Surrogate-model predictions

[surrogate r2SCAN+rVV10] ZrB2(10-11) on Er(10-10): work of interfacial separation = 3.13 J m⁻²
[surrogate r2SCAN+rVV10] NiMnSb(111) on Ge(111) (remark: this method failed a lab check: work of separation): work of interfacial separation = 2.78 J m⁻²
[surrogate r2SCAN+rVV10] P213 RhSi(100) on Im-3m Mo(110): work of interfacial separation = 4.27 J m⁻²
[surrogate r2SCAN+rVV10] LuMg(100) on SmRh(100): work of interfacial separation = 3.93 J m⁻²
[surrogate r2SCAN+rVV10] Ni(111) on CaO2H2(0001) (remark: this method failed a lab check: work of separation): work of interfacial separation = 0.44 J m⁻²
[surrogate r2SCAN+rVV10] ScRh3(110) on CoAl2O4(100) (remark: this method failed a lab check: work of separation): work of interfacial separation = 3.04 J m⁻²
[surrogate r2SCAN+rVV10] NbTe4(111) on TaN(10-10) (P-6m2): work of interfacial separation = 0.5 J m⁻²
[surrogate r2SCAN+rVV10] CoSn2(101) on VNi3(101): work of interfacial separation = 3.69 J m⁻²
[surrogate r2SCAN+rVV10] P6/mmm AlB2(0001) on P4/mmm CoPt(001): work of interfacial separation = 5.19 J m⁻²
[surrogate r2SCAN+rVV10] Ni3S2(10-11) on NaLuS2(10-14) (remark: this method failed a lab check: work of separation): work of interfacial separation = 1.09 J m⁻²
[surrogate r2SCAN+rVV10] Fd-3m LuRh2(110) on Ia-3 Gd2O3(110) (remark: this method failed a lab check: work of separation): work of interfacial separation = 2.07 J m⁻²
[surrogate r2SCAN+rVV10] PtIn2(110) on In(101): work of interfacial separation = 1.44 J m⁻²
[surrogate r2SCAN+rVV10] Cmcm ScSi(010) on P63/mmc PtSn(10-11): work of interfacial separation = 2.95 J m⁻²
[surrogate r2SCAN+rVV10] P-3m1 Cs2PtC2(11-20) on R-3c Al2O3(01-12): work of interfacial separation = 0.83 J m⁻²
[surrogate r2SCAN+rVV10] TiSi2(010) (Cmcm) on Cr2AlC(0001): work of interfacial separation = 5.15 J m⁻²
[surrogate r2SCAN+rVV10] Zr(0001) on InTe(100): work of interfacial separation = 2.33 J m⁻²
[surrogate r2SCAN+rVV10] TiTe2(0001) on YPO4(110) (remark: this method failed a lab check: work of separation): work of interfacial separation = 0.23 J m⁻²
[surrogate r2SCAN+rVV10] LaZn5(10-10) on Bi2SiO5(100) (remark: this method failed a lab check: work of separation): work of interfacial separation = 2.43 J m⁻²
[surrogate r2SCAN+rVV10] LaRu2(100) on NiB(110): work of interfacial separation = 3.96 J m⁻²
[surrogate r2SCAN+rVV10] WN(0001) on hexagonal C(0001): work of interfacial separation = 1.01 J m⁻²
[surrogate r2SCAN+rVV10] AcH2(111) on TaO2(101): work of interfacial separation = 1.64 J m⁻²
[surrogate r2SCAN+rVV10] ScPt(110) on AlInAs2(100) [zincblende (110)] (remark: this method failed a lab check: work of separation): work of interfacial separation = 1.92 J m⁻²
[surrogate r2SCAN+rVV10] R-3m HgIn(01-12) on P42/mnm RuO2(100): work of interfacial separation = 1.41 J m⁻²
[surrogate r2SCAN+rVV10] Cu(100) on CdZnTe2(001) [zincblende (100)] (remark: this method failed a lab check: work of separation): work of interfacial separation = 1.19 J m⁻²
[surrogate r2SCAN+rVV10] P63/mmc Ti2GaN(0001) on F-43m LiAlSi(110) (remark: this method failed a lab check: work of separation): work of interfacial separation = 3.17 J m⁻²
[surrogate r2SCAN+rVV10] Os(10-11) on BaAg5(11-21): work of interfacial separation = 2.93 J m⁻²
[surrogate r2SCAN+rVV10] I4/mmm Mn2Au(103) on P-3m1 HfSe2(0001) (remark: this method failed a lab check: work of separation): work of interfacial separation = 0.8 J m⁻²
[surrogate r2SCAN+rVV10] Nb3Te(110) on PrCd(110): work of interfacial separation = 2.88 J m⁻²
[surrogate r2SCAN+rVV10] Ru5Si3(100) on Cu3Al(001): work of interfacial separation = 3.81 J m⁻²
[surrogate r2SCAN+rVV10] Ca(110) on Pt2Si(112): work of interfacial separation = 3.46 J m⁻²
[surrogate r2SCAN+rVV10] ZrTe2(0001) on IrO2(101): work of interfacial separation = 0.47 J m⁻²
[surrogate r2SCAN+rVV10] TaAs2(10-1) on YPO4(100) (remark: this method failed a lab check: work of separation): work of interfacial separation = 0.4 J m⁻²